ML estimates for known or invented materials (not first-principles results).

Formula & Space group & Case & Theory & Isotopically pure average lattice thermal conductivity at 300 K (r2SCAN, BTE) [W m-1 K-1] \\
\hline
K2Be(C2O4)2 & Pnma, No. 62 & temperature: 300 & ML-DFT-r2SCAN & 0.9 \\